Estimated by a model fitted to DFT

Crystal; System; Functional; Remark; Transition level below conduction band (-2/-3) [eV]
4H-SiC; Ge on C's site next to Pt on Si's site; estimated HSE06; shallow levels aren't counted; 0.04